Machine-learning estimates for known or invented materials:

When amorphous AlSiON (27.5 at.% Al, 14.1 at.% Si, 36.2 at.% O and 22.2 at.% N) is calculated with an ML model of a learned potential, the density is 2.89 g/cm³. We ran ML-r2SCAN on TaIrPd2 in I4/mmm and found that its predicted band gap is 0.00 eV. We ran ML-r2SCAN+rVV10 on the (0001) surface of Na2Li2CaSb2 in R-3m and found that its ionization potential is 2.45 eV. When a Nb7Fe3B8(0001) slab in P6/mmm is calculated with ML-r2SCAN, the surface energy is 3.06 J/m². When R-3m KLaO2(0001) on Cmc21 Zn2PN3(100) is calculated with ML-r2SCAN+rVV10 with HSE06 band edges, the valence offset (film less substrate) is 1.90 eV. When a LiCr4N5(20-1) slab in C2/m is calculated with ML-r2SCAN, the surface energy is 1.27 J/m². When Pt3In in contact with AlSb(110) is calculated with ML-r2SCAN with HSE06 band edges (remark: this method failed a lab check), the electron barrier is 1.01 eV. We ran ML-HSE06 on KSrAgH4 in P2_1/m and found that its predicted band gap is 3.78 eV.